# Machine-learning estimates (not simulated directly)

ML-r²SCAN gives Ta4TiV4Mo3 (No. 123) a mean atomic volume of 15.8 Å3/atom.

ML-r2SCAN+rVV10 gives Pt3Sn(111) bonded to BaO-terminated BaSnO3(001) (remark: this method failed a lab check) an adhesion energy Wad (capped at twice the metal's surface energy) of 0.86 J/m2.

ML-r²SCAN predicts that La2Pd4Al3Si (P-4m2) has an imaginary part of the interband dielectric function at 0.75 eV of 55.

ML-r²SCAN gives Mn3Rh4Sn (No. 139) an imaginary part of the interband dielectric function at 3 eV of 12.8.

ML-HSE gives NiAu2F12 (R-3) a predicted Eg^dir of 3.54 eV.

ML-r2SCAN with spin–orbit coupling predicts that Rb3InS3 (No. 12) has a r2SCAN+SOC band gap of 2.85 eV.

ML-r2SCAN+rVV10 with HSE06 band edges predicts that rock-salt TbN(100) on top of hexagonal WSe2(0001), lattice match 2 (remark: 4f levels left out) has a conduction band offset ΔEc (positive if lower in WSe2) of 0.17 eV.

ML-r2SCAN+rVV10 gives the (001) surface of Ag2ZnGeS4 (No. 121) a predicted forbidden gap width at the crystal surface of 1.03 eV.

ML-r²SCAN gives Ge3As12Rh6N5O10 (No. 31) a volume-specific absorption cross-section σ_abs/V of a small sphere in H₂O (400–700 nm) of 8.30 μm²/μm³.

ML-r2SCAN+rVV10 shifted to the HSE06 gap gives CsAgMgSe2 (R-3c) a long-wavelength refractive index of 2.18.

ML-r²SCAN gives GeMnO4 (No. 1) an effective e33 along the optimum direction of 0.49 C/m².

ML-r²SCAN gives AgRu2Pt (No. 123) a DOS at the Fermi level of 0.77 per eV per atom.

ML-r2SCAN+U shifted to the HSE06 gap gives CsCo3Cu2Mo2O12 (No. 2) a predicted absorption edge offset above Eg of 0.070 eV.

ML-r²SCAN predicts that CuMo2B4 (No. 71) has an imaginary part of the interband dielectric function at 1 eV of 35.9.

ML-r2SCAN+U gives ScCrV2O6 (No. 1) a ν of 0.316.

ML-r2SCAN+rVV10 predicts that SnBi3Sb2Se3 (No. 34) has a bandgap calculated with spin–orbit coupling (SOC) of 0.00 eV.

ML-r²SCAN gives ordered V2CaSb0.5P0.5 (No. 51) an imaginary part of the interband dielectric function at 0.5 eV of 26.9.

ML-r2SCAN+rVV10 predicts that UPtBi (No. 216) has a saturation magnetization of 0.166 T.

ML-r²SCAN gives KBi(AsO3)Cl3 (No. 14) a minimum lattice contribution to the thermal conductivity of 0.443 W/m-K.

ML-r2SCAN+rVV10 shifted to the HSE06 gap gives RaPo3 (No. 113) an absorption threshold for vertical transitions at α = 1 μm⁻¹ of 1.29 eV.

ML-r2SCAN+rVV10 and r2SCAN gives antiperovskite K3OI a binding energy of the electron polaron of 89 meV.

ML-HSE gives Sr7Ir4O19 (P-1) a birefringence Δn of 0.128.

ML-r2SCAN+rVV10 predicts that In3Bi2Se (No. 12) has an atomization energy per atom with SOC of 2.51 eV atom⁻¹.

ML-r²SCAN gives MgYAuTe3 (No. 63) an Eg (r2SCAN, no SOC) of 0.82 eV.